Q: What does ML-hybrid DFT (HSE06) give for ordered BeSi1.25Sn0.25Ge0.5 in Pc?
A: The predicted minimum direct energy gap is 1.2 eV.

Task: estimate the ML-hybrid DFT (HSE06) result for LiErSe2 in R-3m (remark: 4f levels left out).
Answer: predicted minimum direct energy gap 3.7 eV

Q: What does ML-GW (G0W0@r2SCAN) give for Al3CrN5 in I4/mcm?
A: The predicted minimum direct energy gap is 1.7 eV.

Q: What does ML-r2SCAN+rVV10 give for Ba2Ca4N3Br3 in P-3m1?
A: The predicted minimum direct energy gap is 1.9 eV.

Task: estimate the ML-hybrid DFT (HSE06) result for K3SrCeF10 in P63/mmc.
Answer: predicted minimum direct energy gap 2.6 eV

Task: estimate the ML-DFT (r2SCAN) result for Ge5MoO6 in C2/m.
Answer: predicted minimum direct energy gap 0.8 eV

Task: estimate the ML-DFT (r2SCAN) result for Ca2LuSbO6 in P21/c.
Answer: predicted minimum direct energy gap 4.7 eV

Task: estimate the ML-hybrid DFT (HSE06) result for Co2SiF8 in C2/m.
Answer: predicted minimum direct energy gap 5.3 eV